Estimates for ideal, clean interfaces

Formula, Functional, Remark, Ideal work of separation [J/m^2]
Pm-3m LiTl(110) on R-3c Al2O3(01-12), ML-r2SCAN+rVV10, this method failed a lab check: work of separation, 1.25
I4/mcm Hf2Si(101) on Im-3m Cs(110), ML-r2SCAN+rVV10, -, 0.7
Nb₃Au(110) covered by Mg(0001), ML-r2SCAN+rVV10, -, 2.68
SnO₂(100) covered by ThNi₂(101̄0), ML-r2SCAN+rVV10, this method failed a lab check: work of separation, 3.42
Ti₆O(0001) covered by Sr(0001), ML-r2SCAN+rVV10, -, 1.83
TiIr₃(110) covered by Pt(100), ML-r2SCAN+rVV10, -, 5.61
Co(0001)/ZrC(110), ML-r2SCAN+rVV10, "this method has passed no lab check, and failed one on pairs that react", 4.27
CaPdF₆(112̄0) covered by FeAs₂(010), ML-r2SCAN+rVV10, -, 1.9
LaPb₃(100) covered by Au(111), ML-r2SCAN+rVV10, -, 2.09
P4/mmm CuAu(101) on Fm-3m NaCl(100), ML-r2SCAN+rVV10, this method failed a lab check: work of separation, 0.4
LaSF(001) covered by In(101), ML-r2SCAN+rVV10, this method failed a lab check: work of separation, 0.55
Sr₂ZnN₂(110) covered by Ti₃O(0001), ML-r2SCAN+rVV10, this method failed a lab check: work of separation, 3.36
Pd(001)/B-terminated HfB₂(0001), ML-r2SCAN+rVV10, "this method has passed no lab check, and failed one on pairs that react", 4.59
BiTaO₄(010) covered by CdCN₂(011̄2), ML-r2SCAN+rVV10, -, 0.33
TiSi₂(001) [Fddd] covered by TaO₂(100), ML-r2SCAN+rVV10, -, 1.83
TiGe₂(010) covered by Ni₂Ge(101), ML-r2SCAN+rVV10, -, 2.78
TiN(001)/Ta₂B(101), ML-r2SCAN+rVV10, "this method has passed no lab check, and failed one on pairs that react", 3.57
BaTiF₆(101̄0) covered by LuMg(100), ML-r2SCAN+rVV10, this method failed a lab check: work of separation, 1.73
MgSiAs₂(100) covered by 6H SiC(0001)B, ML-r2SCAN+rVV10, -, 2.6
wurtzite CuI(112̄0) covered by Nb₅Te₄(110), ML-r2SCAN+rVV10, this method failed a lab check: work of separation, 0.3
SrGa₂Te₄(110) covered by Ti₂N(110), ML-r2SCAN+rVV10, this method failed a lab check: work of separation, 2.75
Pm-3m YPd3(111) on I4/mmm In(101), ML-r2SCAN+rVV10, -, 2.34
hexagonal BN(0001) covered by Bi₂Te₂S(0001), ML-r2SCAN+rVV10, -, 0.29
ZrCoBi(110) covered by Mo₅Ge₃(101), ML-r2SCAN+rVV10, this method failed a lab check: work of separation, 2.54